Estimated by a model fitted to DFT

Compound & Symmetry & System & Method & Remark & Result \\
\hline
3C-silicon carbide & - & complex of vanadium in an interstitial position and B at the Si position & ML-predicted HSE & shallow levels aren't counted & transition level above valence band (+2/+1) 1.27 eV \\
theta-alumina & - & complex of vanadium in an interstitial position and Y at the Al position & ML-estimated HSE & - & binding energy (positive if they attract) (between neutral defects) 0.45 eV \\
monoclinic hafnium oxide & - & Li_{i}–Si_{Hf} center & surrogate HSE & shallow levels aren't counted & transition level above valence band (+1/0) 4.52 eV \\
alpha-quartz silica & - & Cr_{i}–Hf_{Si} center & estimated HSE & - & binding energy (positive if they attract) (Fermi level at the valence band's top) 0.35 eV \\
Si3N4 & P63/m & P migration by the vacancy mechanism, β-phase, on N's site, paired with a vacancy of N, charge +3 & ML-r²SCAN & - & migration barrier 3.96 eV \\
monoclinic zirconia & - & Mn_{i}–Li_{Zr} center & ML-estimated HSE & shallow levels aren't counted & transition level above valence band (-2/-3) 4.45 eV \\
HZO (HfZrO4) & Pc, monoclinic & V_{Zr}–W_{Hf} center, ordered alloy & estimated HSE & shallow levels aren't counted & transition level above valence band (-2/-3) 3.91 eV \\
hexagonal boron nitride & - & N_{i}–Cl_{N} center & estimated HSE & shallow levels aren't counted & transition level above valence band (+1/0) 3.71 eV \\